Q: What does ML-r2SCAN meta-GGA give for PuU₂O₆ (Immm)?
A: The predicted band gap Eg is 0.00 eV.

Q: What does ML-HSE06 with spin–orbit coupling give for the In₀.₁₂₅Ga₀.₈₇₅P–AlAs₀.₁₂₅P₀.₈₇₅ heterointerface, pseudomorphic on GaAs(001) (remark: this method failed a lab check)?
A: The barrier height for holes going from the first layer to the second layer is 0.51 eV.

Q: What does ML-HSE06 with spin–orbit coupling give for the Si₀.₀₉₃₇₅Ge₀.₉₀₆₂₅–Si₀.₂₅Ge₀.₇₅ heterointerface, pseudomorphic on Si₀.₅Ge₀.₅(001) (remark: this method failed a lab check)?
A: The barrier height for holes going from the first layer to the second layer is 0.17 eV.

Q: What does ML-r²SCAN+rVV10 give for the (100) face of Mo₄ZrSc (F4̄3m)?
A: The surface energy is 2.89 J/m^2.

Q: What does ML-r²SCAN with HSE06's shift give for non-crystalline Ca₀.₃₉La₀.₃₄Hf₀.₂₇O₁.₁₂N₀.₂₁₃ (remark: a learned potential made the glass; this method failed a lab check)?
A: The predicted Tauc gap energy ET is 3.63 eV.

Task: estimate the ML-HSEsol result for PuAg₂K₂S₄ (C2/m).
Answer: static dielectric constant 12.1

Task: estimate the ML-r2SCAN meta-GGA result for LaAl deposited on amorphous hafnium silicate (remark: a learned potential made the glass; this method failed a lab check).
Answer: WF_eff 3.68 eV

Q: What does ML-r²SCAN+U give for strontium metavanadate (P1̄) (remark: without LO-TO splitting)?
A: The highest Γ-point phonon frequency is 967 cm^-1.